Predictions of a model fitted to DFT for real and hypothetical materials (not first-principles results):

Q: What does ML-r2SCAN give for LiZn2Si5Ru10 [I4/mmm]?
A: The Pugh's ductility index (B/G) is 2.2.

Q: What does ML-r2SCAN give for Zn2Sn [Pnma]?
A: The Pugh's ductility index (B/G) is 3.4.

Task: estimate the ML-r2SCAN+rVV10 result for ScTe5 [Cm].
Answer: Pugh's ductility index (B/G) 1.8

Q: What does ML-r2SCAN give for Ga3Ca4AlBa2 [P-4m2]?
A: The Pugh's ductility index (B/G) is 2.0.

Q: What does ML-r2SCAN give for CoMn2GeN4 [I-4]?
A: The Pugh's ductility index (B/G) is 2.9.

Q: What does ML-r2SCAN+rVV10 give for Nb5TaTe12 [C2/m]?
A: The Pugh's ductility index (B/G) is 1.6.

Q: What does ML-r2SCAN give for Zn2FeGeSi [I4mm]?
A: The Pugh's ductility index (B/G) is 1.9.

Task: estimate the ML-r2SCAN result for YPt2Ge [Pnma].
Answer: Pugh's ductility index (B/G) 3.0

Task: estimate the ML-r2SCAN result for Mo3Fe2Mg [P-3m1].
Answer: Pugh's ductility index (B/G) 2.2

Q: What does ML-r2SCAN+rVV10 give for In2CdSe2S2 [R-3m]?
A: The Pugh's ductility index (B/G) is 2.4.

Task: estimate the ML-r2SCAN result for La8V2Ga [C2/m].
Answer: Pugh's ductility index (B/G) 2.2

Task: estimate the ML-r2SCAN result for GaMg3La4 [R-3m].
Answer: Pugh's ductility index (B/G) 1.8

Q: What does ML-r2SCAN give for Sn2InNi2 [Pmmn]?
A: The Pugh's ductility index (B/G) is 2.2.

Task: estimate the ML-r2SCAN result for Ni4Cu9Fe9Al3Ti3 [F-43m].
Answer: Pugh's ductility index (B/G) 2.5

Task: estimate the ML-r2SCAN+rVV10 result for MgCd2Te15 [Cm].
Answer: Pugh's ductility index (B/G) 2.0

Task: estimate the ML-r2SCAN result for Zn2Ni4GaHf [P-6m2].
Answer: Pugh's ductility index (B/G) 2.9